Cu₅Sb₃Au₁₀ in Cmmm, No. 65
functional: ML-r2SCAN
ε″ (interband, 0.5 eV): 117

Nd2NiGeO6 in P21/c
functional: ML-r²SCAN+U
vibrational Helmholtz free energy at 200 K: 52.1 meV per atom

BaCo₃Si₂ in Imma, No. 74
functional: ML-r2SCAN
smallest principal plasma frequency: 1.95 eV

Ge/AlAsP (P fraction 0.5) heterostructure, pseudomorphic on Ge₀.₉Sn₀.₁(001)
functional: ML-HSE06 + SOC
estimated E_g(Ge): 0.501 eV